Within ML-r2SCAN+U, SnMn2Te6 in P-31m (remark: without LO-TO splitting) is found to have a highest-frequency Γ mode without LO–TO splitting of 215 cm⁻¹.

Eu7AgH12IF2 in P-3m1 was studied in ML-r2SCAN (remark: without LO-TO splitting), where its highest-frequency Γ mode without LO–TO splitting equals 1248 cm⁻¹.

Within ML-r2SCANh, trigonal Ge₃TeSe₂ in P3̄m1, trigonal (remark: without LO-TO splitting) is found to have a highest-frequency Γ mode without LO–TO splitting of 192 cm⁻¹.

MnCr2O8 in Pnnm was studied in ML-PBEsol+U (remark: without LO-TO splitting), where its highest-frequency Γ mode without LO–TO splitting equals 1040 cm⁻¹.

cubic Na₈HfP₄ in Fd3̄m, cubic was studied in ML-r2SCAN+rVV10 (remark: without LO-TO splitting), where its highest-frequency Γ mode without LO–TO splitting equals 349 cm⁻¹.

Within ML-r2SCAN, KLuF4 in Pmma (remark: without LO-TO splitting) is found to have a highest-frequency Γ mode without LO–TO splitting of 490 cm⁻¹.

Within ML-PBEsol+U, Sr3Hf2TiO9 in P-3m1 (remark: without LO-TO splitting) is found to have a highest-frequency Γ mode without LO–TO splitting of 842 cm⁻¹.

Within ML-r2SCAN, tetragonal In₂SiS in I4̄2d, tetragonal (remark: without LO-TO splitting) is found to have a highest-frequency Γ mode without LO–TO splitting of 360 cm⁻¹.

Within ML-r2SCAN, tetragonal YGa₃O₆ in P4₂/nmc, tetragonal (remark: without LO-TO splitting) is found to have a highest-frequency Γ mode without LO–TO splitting of 763 cm⁻¹.

Within ML-r2SCAN, monoclinic Na₂CuF₄ in P2₁/c, monoclinic (remark: without LO-TO splitting) is found to have a highest-frequency Γ mode without LO–TO splitting of 501 cm⁻¹.

monoclinic HgGa₄As₄S in C2/m, monoclinic was studied in ML-r2SCAN+rVV10 (remark: without LO-TO splitting), where its highest-frequency Γ mode without LO–TO splitting equals 337 cm⁻¹.

Within ML-HSEsol, rhombohedral Mg₃In₃SbTe₃P₂ in R3m, rhombohedral (remark: without LO-TO splitting) is found to have a highest-frequency Γ mode without LO–TO splitting of 348 cm⁻¹.

rhombohedral CdAl₄Sb₄S in R3m, rhombohedral was studied in ML-r2SCAN (remark: without LO-TO splitting), where its highest-frequency Γ mode without LO–TO splitting equals 416 cm⁻¹.

Within ML-r2SCAN, orthorhombic MgF₂ (magnesium difluoride) in Pnma, orthorhombic (remark: without LO-TO splitting) is found to have a highest-frequency Γ mode without LO–TO splitting of 547 cm⁻¹.

Within ML-r2SCAN, monoclinic KTi₄Ni₆S₁₁ in P2₁/m, monoclinic (remark: without LO-TO splitting) is found to have a highest-frequency Γ mode without LO–TO splitting of 425 cm⁻¹.

tetragonal Na₃Mg₂F₇ in I4/mmm, tetragonal was studied in ML-r2SCAN (remark: without LO-TO splitting), where its highest-frequency Γ mode without LO–TO splitting equals 550 cm⁻¹.

FeP3O9 in Cc was studied in ML-r2SCAN+U (remark: without LO-TO splitting), where its highest-frequency Γ mode without LO–TO splitting equals 1323 cm⁻¹.

orthorhombic SrPb₂SnO₆ in Amm2, orthorhombic was studied in ML-r2SCAN (remark: without LO-TO splitting), where its highest-frequency Γ mode without LO–TO splitting equals 623 cm⁻¹.

hexagonal ScKO₂ in P6₃mc, hexagonal was studied in ML-r2SCANh (remark: without LO-TO splitting), where its highest-frequency Γ mode without LO–TO splitting equals 623 cm⁻¹.

tetragonal Zn₄SbSe₂I in I4̄2m, tetragonal was studied in ML-r2SCAN (remark: without LO-TO splitting), where its highest-frequency Γ mode without LO–TO splitting equals 231 cm⁻¹.

triclinic ordered K₀.₁₂₅Rb₀.₈₇₅HfAsSe in P1, triclinic was studied in ML-r2SCAN (remark: without LO-TO splitting), where its highest-frequency Γ mode without LO–TO splitting equals 255 cm⁻¹.

triclinic SrSi₇Pd₇Se₃O₂₁ in P1̄, triclinic was studied in ML-r2SCAN+rVV10 (remark: without LO-TO splitting), where its highest-frequency Γ mode without LO–TO splitting equals 1141 cm⁻¹.

CsLuGeS3 in P21/m was studied in ML-r2SCAN+rVV10 (remark: without LO-TO splitting), where its highest-frequency Γ mode without LO–TO splitting equals 338 cm⁻¹.

Cd2InSi3GeSb5 in Cc was studied in ML-r2SCAN (remark: without LO-TO splitting), where its highest-frequency Γ mode without LO–TO splitting equals 387 cm⁻¹.

Within ML-r2SCAN, full-Heusler Ni₂MnAl (remark: without LO-TO splitting) is found to have a highest-frequency Γ mode without LO–TO splitting of 322 cm⁻¹.

Within ML-HSE06, trigonal Hg₃P₈ in P3̄m1, trigonal (remark: without LO-TO splitting) is found to have a highest-frequency Γ mode without LO–TO splitting of 496 cm⁻¹.

C12H23NO4 in Cc was studied in ML-r2SCAN (remark: without LO-TO splitting), where its highest-frequency Γ mode without LO–TO splitting equals 3139 cm⁻¹.

HfZrO4 in C2/m was studied in ML-r2SCAN+U (remark: without LO-TO splitting), where its highest-frequency Γ mode without LO–TO splitting equals 813 cm⁻¹.

Within ML-r2SCAN, rhombohedral Ta₅Ti₅Si₂Ge₆ in R3c, rhombohedral (remark: without LO-TO splitting) is found to have a highest-frequency Γ mode without LO–TO splitting of 390 cm⁻¹.

Within ML-r2SCAN, orthorhombic Ca₉In₁₀Si₁₂O₄₈ in F222, orthorhombic (remark: without LO-TO splitting) is found to have a highest-frequency Γ mode without LO–TO splitting of 1020 cm⁻¹.

Within ML-HSEsol, cubic ordered Ba₁.₅Sr₀.₅ScTaO₆ in Pn3̄m, cubic (remark: without LO-TO splitting) is found to have a highest-frequency Γ mode without LO–TO splitting of 859 cm⁻¹.

UInCu6PdAu7 in C2/m was studied in ML-r2SCAN (remark: without LO-TO splitting), where its highest-frequency Γ mode without LO–TO splitting equals 205 cm⁻¹.